* Nb80B14Zr6 glass: ML-DFT (r2SCAN) (remark: a learned potential made the glass) formation energy per atom (E_form) 0.0 eV atom⁻¹